Estimates, from a fitted model

# room-temperature ML-estimated band gap for Ca3InS4Cl
value = '3.67 eV'
Just to confirm, the room-temperature ML-estimated forbidden gap of YbBr0.15Cl0.85O is 4.26 electronvolts.
Typical value at room temperature, ML-estimated band-gap energy of As2GeRb2: 1.27 eV
Meanwhile, the ML-estimated band gap of rhombohedral Li0.52La0.48TiO3 (R-3c, #167) is 3.3 electronvolts.
Note that the room-temperature ML-estimated band gap of Fe1.0379Cs0.0321Te is 1.76 eV.
Here, Cs2SrSc2S5 has an ML-estimated fundamental band gap of 2.92 eV.
Room-temperature ML-estimated fundamental gap of Rb2SnBr5.8I0.2: 2.63 eV
The ML-estimated fundamental gap of Dy3Fe5S12 is 0.93 electronvolts (room temperature).